Properties predicted by machine learning for materials that may not exist (not calculations).

We ran ML-r²SCAN on AgMg11Au [No. 12] and found that its elastic constant C66 is 27.1 GPa. We ran ML-r²SCAN on NiInF5 [No. 2] and found that its elastic constant C11 is 118 GPa. We ran ML-r2SCAN and HSE06 on BiTiScO6 [No. 149] and found that its effective e33 along the optimum direction is 0.46 C/m2. When AgCdH5 [No. 164] is calculated with ML-r²SCAN, the density-of-states mass of conduction electrons is 0.79 m_0. When ZrRh2Au [P4/mmm] is calculated with ML-r²SCAN, the absorptive part of the interband relative permittivity at 3 eV is 29.3. We ran ML-r²SCAN on Sc2VNiOs4B2 [No. 127] and found that its position of the reflectivity dip is 493 nm. We ran ML-r²SCAN on Hf3Fe3P4N2 [No. 25] and found that its absorptive part of the interband relative permittivity at 2 eV is 17.0. We ran ML-r2SCAN+U on Cd8Be8O15Se [C2] (at 300 K) and found that its phonon thermal conductivity (κph) is 4.0 W m-1 K-1.